the cubic AlP(110)/monoclinic MgMoO4(110) interface was studied in ML-r2SCAN+rVV10 with HSE06 band edges, where its ΔEv (AlP relative to MgMoO4) equals 3.07 eV.

a ZrN contact to GaAs(110) was studied in ML-DFT-r2SCAN, where its interfacial energy equals 1.54 J/m2.

Y4Ru2Au (R-3m) was studied in ML-DFT-r2SCAN, where its E_form equals -0.46 eV atom⁻¹.

La6Tb4In4IrAu9 (F-43m) was studied in ML-DFT-r2SCAN (remark: 4f levels left out), where its predicted bandgap equals 0.00 eV.

Within ML-DFT-r2SCAN, TaAl14 (Cmmm) is found to have a modulus of rigidity (G) of 42.8 GPa.

B26H16N8O4 (P-1) was studied in ML-DFT-HSE06, where its predicted bandgap equals 4.03 eV.

Within ML-DFT-r2SCAN, Sc2SnO5 (Cmc21) is found to have an εs of 11.8.

Ba9Ga8C48 (P-6m2) was studied in ML-DFT-r2SCAN, where its modulus of rigidity (G) equals 65 GPa.

W2CoOsGe2 (P-4m2) was studied in ML-HSEsol, where its E_form equals 0.02 eV atom⁻¹.

Y2Cr3O12 (yttrium chromate(VI)) (Fddd) was studied in ML-DFT-r2SCAN, where its bulk modulus K equals 74 GPa.

The (310) surface of Pd7Sn8 (Pm-3m) was studied in ML-RPBE, where its adsorption energy of COOH calculated with the RPBE functional equals -0.08 eV.

Within ML-DFT-r2SCAN, the interface between Ag3Pt and amorphous HfSiO4 (remark: a learned potential made the glass) is found to have an unrelaxed work of separation of 0.45 J/m2.

Within an ML model of a dielectric-dependent hybrid+SOC, the KxNa1−xSbO3 (x = 0.5)/KNbO3 heterojunction, strained to K0.5Na0.5TaO3 (001) (remark: this method failed a lab check) is found to have a ΔEc (KNbO3 relative to K0.5Na0.5SbO3) of 1.30 eV.

Within ML-r2SCAN+rVV10, SrMn2P2 (Pnma) is found to have a valence-band hole effective mass of 1.48 m₀.

Mg_Te in MoTe2 (molybdenum(IV) telluride) (P63/mmc) was studied in ML-r2SCAN+rVV10 with HSE06 band edges (remark: further charges may be stable), where its (0/1-) level relative to the valence band maximum equals 0.66 eV.

Within ML-r2SCAN and r2SCAN+rVV10, BaAgAs (P-6m2) is found to have a high-frequency dielectric constant of 12.7.

Ag4Mg3Sn2Se9 (P1) was studied in ML-DFT-r2SCAN, where its high-frequency dielectric constant equals 6.66.

Within ML-r2SCAN+rVV10 with HSE06 band edges, In_Cd in Cd3Te2S (Cc) (remark: further charges may be stable) is found to have a (1+/0) level relative to the valence band maximum of 1.54 eV.

Within ML-HSE06+SOC, the Al0.5Ga0.5As0.0625Sb0.9375/Al0.625Ga0.375As0.125Sb0.875 heterojunction, strained to InP (001) (remark: this method failed a lab check) is found to have a ΔEc (Al0.625Ga0.375As0.125Sb0.875 relative to Al0.5Ga0.5As0.0625Sb0.9375) of -0.02 eV.

The (0001) surface of Nd2TeS2 (P-3m1) (from the bulk band edges) was studied in ML-r2SCAN+rVV10 (remark: 4f levels left out), where its ionization energy equals 5.96 eV.

Within ML-HSE06+SOC, the HgxMg1−xSe (x = 0.25)/Hg0.0625Cd0.4375Mg0.5Te heterojunction, strained to CdTe (110) (remark: this method failed a lab check) is found to have a ΔEc (Hg0.0625Cd0.4375Mg0.5Te relative to Hg0.25Mg0.75Se) of 0.95 eV.

The (111) surface of VNi20Al2La6 (Fm-3m) was studied in an ML model of the study of adsorption in HSE06+D4 (starting from r2SCAN's structures), where its H2O adsorption energy (HSE06+D4) equals -0.84 eV.

Cu2IrGa (F-43m) was studied in ML-DFT-r2SCAN, where its bulk modulus K equals 196 GPa.

Within ML-r2SCAN, quasi-harmonic to first order, Ca2Sc2CuTe4AuS2 (P-1) is found to have a direction-averaged linear expansion coefficient αL(300 K) computed with the r2SCAN functional of 16.7 10⁻⁶/K.